Neural-network predictions for possibly hypothetical materials (not first-principles results):

Calculations on SnH₆C₂OSF₂ (P1̄, triclinic) with ML-r²SCAN+rVV10 yield a me* of 1.61 m_0.
With ML-r²SCAN+rVV10, we obtain for C₁₆H₂₀Cu₃N₁₄O₁₂ (P1̄, triclinic) a me* of 28 m_0.
With ML-r²SCAN, over all directions, we obtain for Ce₂SnSe₄ (R3̄m, rhombohedral) a me* of 6.2 m_0.
With ML-r²SCAN+rVV10, we obtain for RbAgNpS₃ (Cmcm, orthorhombic) a me* of 4.8 m_0.
Calculations on YAs₄PSe₄S₆ (P1̄, triclinic) with ML-r²SCAN+rVV10 yield a me* of 1.18 m_0.
With ML-DFT-r2SCAN, we obtain for BaHfF6 (Fm-3m) a me* of 0.61 m_0.
With ML-r²SCAN+rVV10, we obtain for TlAuPuS₃ (Cmcm, orthorhombic) a me* of 6.5 m_0.
With ML-DFT-r2SCAN, we obtain for KEuIrH₆ (F4̄3m, cubic) a me* of 0.70 m_0.